Surrogate-model predictions

cubic YIr₂(100)/body-centered tetragonal In(110) junction by estimated r²SCAN+rVV10 => ideal work of separation 2.69 J m⁻²
cubic LaSb(100)/tetragonal BaHfN₂(001) junction by estimated r²SCAN+rVV10 (remark: this method failed a lab check: work of separation) => ideal work of separation 0.59 J m⁻²
Mg(0001) bonded to B-type pentoxide-type Ta₂O₅(100) by estimated r²SCAN+rVV10 (remark: this method failed a lab check: a work of adhesion's change between two substrates) => ideal work of separation 0.88 J m⁻²
face-centered cubic Ag(100)/cubic ZrIr₃(100) junction by estimated r²SCAN+rVV10 => ideal work of separation 3.76 J m⁻²
P-3m1 CaMg2Sb2(0001) on Immm Sr2PdO3(001) by estimated r²SCAN+rVV10 => ideal work of separation 1.22 J m⁻²
B₂₇-TiB(101)/zircon-type TbVO₄(110) junction by estimated r²SCAN+rVV10 (remark: this method failed a lab check: work of separation) => ideal work of separation 2.66 J m⁻²
I41/a CaMoO4(001) on R-3m NaHF2(01-12) by estimated r²SCAN+rVV10 => ideal work of separation 0.47 J m⁻²
δ-Ni₂Si(100)/pyrochlore Bi₂Ir₂O₇(100) junction by estimated r²SCAN+rVV10 => ideal work of separation 2.25 J m⁻²